# Predictions of a model fitted to DFT for possibly hypothetical materials

ML-r2SCAN predicts that the silver manganese tin selenide Ag₂MnSnSe₄ in I4̄2m has a mean phonon frequency of 124 cm-1.

ML-r2SCAN gives SiAgHg₂AsO₆ in Pbam a mean phonon frequency of 355 cm-1.

ML-r2SCAN+rVV10 gives the zinc gallium aluminum telluride ZnGaAlTe₄ in P4/nbm a mean phonon frequency of 143 cm-1.

ML-r2SCAN predicts that Hg₂CdAsS₄ in P1 has a mean phonon frequency of 159 cm-1.